Calculated results with some random noise added

{"formula": "HfZrO4", "sg": "Pc", "case": "substitutional La on the Zr site and the Sc_Hf substitutional defect side by side, an ordered alloy", "xc": "approximate HSE06", "remark": "the host may rearrange around La_Zr–Sc_Hf(+1)", "+1/0 level relative to the VBM [eV]": 0.84}